Compound	Theory	Mass density [g cm⁻³]
amorphous Si85Mg15 oxynitride with 27% N	an ML model of a learned potential	2.56
amorphous Sb oxynitride with 36% N	an ML model of a learned potential	5.06
glassy Mg0.47Si0.3Sc0.23O1.415	an ML model of a learned potential	3.04
glassy Ge0.27Sb0.2Te0.4Se0.13	an ML model of a learned potential	5.52
glassy Ge0.52Si0.1Te0.38	an ML model of a learned potential	4.96
glassy Al0.49Si0.22Ta0.2Y0.09O1.81	an ML model of a learned potential	4.11
amorphous Sb62La38 oxide	an ML model of a learned potential	5.15
amorphous Sb13Ga10Te77	an ML model of a learned potential	5.79
glassy Al0.49Si0.31La0.2O1.655	an ML model of a learned potential	3.50
glassy Al0.58Ga0.42O1.5	an ML model of a learned potential	3.55
glassy Al0.39La0.32Ge0.29O1.645	an ML model of a learned potential	4.40
glassy Sb0.14Se0.86	an ML model of a learned potential	4.53